compound	method	valence band lineup (HfO2 measured from Rb2TeCl6) [eV]
Pca21 hafnium oxide (100) grown on Fm-3m rubidium hexachlorotellurate (111), coincidence cell 3	ML-r²SCAN+rVV10 with HSE06 band edges	-0.7